Machine-learning estimates for known or invented materials:

[ML-r2SCAN] Ba1 N3 Zr2 [P-3m1]: elastic constant C13 = 96 GPa
[ML-r2SCAN+U] La1 Nb2 Ni1 O8 [C2/m]: Young's modulus of elasticity = 114 GPa
[ML-r2SCAN+rVV10] C2 Fe1 Nb5 S6 [P4/mmm]: root mean square (RMS) electron velocity on the Fermi surface = 4.2 ×10⁵ m/s
[ML-r2SCAN] In1 Mg2 Pb1 [P4/mmm]: cohesive energy per atom = 2.2 eV per atom
[ML-r2SCAN+U shifted to the HSE06 gap] F8 Ge2 V1 [P-1]: n(589 nm) = 1.8
[ML-r2SCAN+rVV10] At1 H3 Li4 [P3_121]: E(VB) − E(VB−1) = 0.12 eV
[ML-r2SCAN+rVV10 with HSE06 band edges] cubic aluminum phosphide (111)B/tetragonal bismuth oxybromide (001) stack: conduction band lineup (AlP measured from BiOBr) = 2.0 eV
[ML-r2SCAN+rVV10 shifted to the HSE06 gap] Cu1 H6 N8 O4 Si6 [P2_1/c]: direct-transition absorption onset at α = 10 × 10⁴ cm⁻¹ = 5.9 eV
[ML-r2SCAN+rVV10 with HSE06 band edges] Bi3SbTe6 [R-3m], Br on Te's site, in the growth that favours it most (remark: further charges may be stable): formation energy at the VBM for charge state +1 = 0.1 eV
[ML-r2SCAN+U] monazite-type LaCrO4: average phonon frequency = 358 cm-1
[ML-r2SCAN+rVV10 shifted to the HSE06 gap] Be1 Cs2 P1 Pa1 S7 Sc3 [C2/m]: n(589 nm) = 2.4
[ML-r2SCAN] AuSbO4 [C2/c], (021) surface: mean of the two principal surface stresses (tension positive) = -0.3 N/m